LuSi on InP(001) by ML-r²SCAN → interface energy -0.3 J m⁻²
Ti2AlN/AlSb(001) Schottky contact by ML-r²SCAN → interface energy 0.5 J m⁻²
Pb on InAlP2(001) by ML-r²SCAN → interface energy 0.6 J m⁻²
Ti5Ge3/BP(001) Schottky contact by ML-r²SCAN → interface energy 1.1 J m⁻²
LaZn/InGaAs2(001) Schottky contact by ML-r²SCAN → interface energy -2.0 J m⁻²
Ti5Si3 on GaSb(110) by ML-r²SCAN → interface energy 1.0 J m⁻²
ZrTe3/Ga2AsSb(001) Schottky contact by ML-r²SCAN → interface energy 0.4 J m⁻²
Tb/3C-SiC(100) Schottky contact by ML-r²SCAN → interface energy 0.8 J m⁻²
Ba on AlGaAs2(001) by ML-r²SCAN → interface energy -2.0 J m⁻²
ZrCr2 on Ga2AsP(001) by ML-r²SCAN → interface energy -0.3 J m⁻²
PdCoO2/3C-SiC(100) Schottky contact by ML-r²SCAN → interface energy -2.8 J m⁻²
La3Se4 on β-Ga2O3(100) by ML-r²SCAN → interface energy -1.0 J m⁻²
ZrCo2/AlN(000-1) Schottky contact by ML-r²SCAN → interface energy 2.0 J m⁻²
Ru2Si/CdS(000-1) Schottky contact by ML-r²SCAN → interface energy 1.1 J m⁻²
MoRh3 on In2AsP(110) by ML-r²SCAN → interface energy 0.5 J m⁻²
AuGa2/InAlAs2(001) Schottky contact by ML-r²SCAN → interface energy 0.6 J m⁻²
TaRh3/GaSb(110) Schottky contact by ML-r²SCAN → interface energy 0.6 J m⁻²
Yb3Si5/ZnO(0001) Schottky contact by ML-r²SCAN → interface energy -3.4 J m⁻²
LaH2/GaAs(100) Schottky contact by ML-r²SCAN → interface energy -0.9 J m⁻²
ZrOs/InAs(110) Schottky contact by ML-r²SCAN → interface energy 0.4 J m⁻²
Mg2Er/BAs(001) Schottky contact by ML-r²SCAN → interface energy -0.6 J m⁻²
La3In on SiGe(001) by ML-r²SCAN → interface energy -1.4 J m⁻²
Ti3Pt5/AlN(000-1) Schottky contact by ML-r²SCAN → interface energy 2.2 J m⁻²
Zr3In/CdTe(110) Schottky contact by ML-r²SCAN → interface energy 0.2 J m⁻²